Approximate values from a learned model for possibly hypothetical materials (not calculations):

Formula  Space group  Functional  c-axis hole effective mass [m_0]
Ba2EuPBr3  I41/amd  ML-r²SCAN+rVV10  16.2
tristrontium tungstate (Sr₃WO₆)  R3, rhombohedral  ML-DFT (r2SCAN)  7.7
antimony tetroxide (SbO₂)  Cmcm, orthorhombic  ML-DFT (r2SCAN)  1.19
Co₅Ta₅Sr₂Ba₃O₂₅  C2/c, monoclinic  ML-r²SCAN+U  4.7
TaGaMg₂N₄  Pmn2₁, orthorhombic  ML-DFT (r2SCAN)  2.44
GaSi2Au3S6  Cmc21  ML-r²SCAN+rVV10  0.79
Sr₅O₄Te  Cmmm, orthorhombic  ML-DFT (r2SCAN)  2.85
CsTlSe₂H₂  I4/m, tetragonal  ML-DFT (r2SCAN)  0.75
RuRhCa₂O₆  R-3, rhombohedral  ML-DFT (r2SCAN)  2.18
Ca₄Sr₃Se₂S₅  Immm, orthorhombic  ML-r²SCAN+rVV10  1.29
Sr₆ScGaB₆S₁₈  R-3, rhombohedral  ML-DFT (r2SCAN)  3.4
C₇H₆AgCl₃Sm₄O₃S  P2₁, monoclinic  ML-r²SCAN+rVV10  3.2